Estimated by a model fitted to DFT

According to ML-estimated r2SCAN+rVV10, rhombohedral PdCoO2 (01-15) on cubic Cs2SnCl6 (111) (remark: this method failed a lab check: work of separation) has an interfacial work of separation of 0.71 J/m^2.